A fitted model's guesses for materials that may not exist (not calculations).

When CaPt2GeSi [I4mm] is calculated with ML-r²SCAN, the elastic stiffness constant C11 is 169 GPa.